Estimates, from a fitted model

For each compound: ML-estimated forbidden gap [electron volts]; ML-estimated polycrystalline Young's modulus [GPa]; ML-estimated volume per atom [Å³]; ML-estimated thermal conductivity [W m⁻¹ K⁻¹]
BaCu$_2$Ge$_{0.8}$Bi$_{0.2}$S$_4$ 2.24 70 22.0 0.73
Ca$_2$Cu(SeO$_3$)$_3$ 3.04 65 14.39 1.99
Gd$_3$InS$_6$ 1.92 84 22.3 1.16
Yb$_2$MnSe$_4$ 1.70 54 26.3 1.80
Eu2MgGe2S6O (P-421m) 2.29 60 22.8 1.35
LiZn$_2$FeO$_4$ 2.57 122 11.09 6.8
Cs$_2$ScO$_3$ 3.86 54 21.5 1.43
NiO$_{0.98}$F$_{0.02}$ 3.86 228 9.13 23.5
Tl$_{0.95}$Cs$_{0.05}$PbI$_3$ (Cmcm) 2.23 19.2 41.1 0.252
SnEu2O3 1.16 96 17.63 2.02
ScPS$_4$ 2.52 40.1 22.3 3.30
MnHg$_{0.85}$Cd$_{0.15}$Te$_2$ 0.95 38.3 31.2 0.91
Na0.55Ag0.4In0.75Al0.25Te2 1.36 29.0 31.9 0.465
Mn2BiO4 1.54 121 12.61 1.89
Li$_7$Cl$_5$C$_{10}$O$_2$ (Cc) 4.27 25.1 15.16 2.44
Zr$_{0.75}$Hf$_{0.25}$Br$_{3.23}$ 0.95 24.0 31.4 0.84